Neural-network predictions for known or invented materials (not calculations):

Compound & Symmetry & Case & Method & Lattice thermal diffusivity αL [mm²/s] \\
\hline
Tl2VCuSeS3 & P21 & at 300 K & ML-r²SCAN+rVV10 & 0.28 \\
Zn6Te4SeS & P3m1 & at 300 K & ML-r²SCAN+rVV10 & 6 \\
ZnAcAlO4 & No. 12 & at 300 K & ML-r2SCAN & 1.8 \\
PdPtCl4 & No. 64 & at 300 K & ML-r²SCAN+rVV10 & 1.5 \\
Ge5P4 & Cmce & at 300 K & ML-r²SCAN+rVV10 & 6 \\
KCuPO4 & Pnma & at 300 K & ML-r²SCAN+U & 0.8 \\
MnSnBiO6 & No. 60 & at 300 K & ML-r²SCAN+U & 2.0 \\
Mg6PdO8 & Fm-3m & at 300 K & ML-r2SCAN & 6 \\
Pr2SiS5 & No. 55 & at 300 K & ML-r2SCAN & 1.0 \\
Ca3Mg9Zn4O16 & No. 165 & at 300 K & ML-r²SCAN+U & 2.0 \\
La3ThO5N & No. 11 & at 300 K & ML-r2SCAN & 1.6 \\
CuGe3N4 & No. 41 & at 300 K & ML-r²SCAN+rVV10 & 9 \\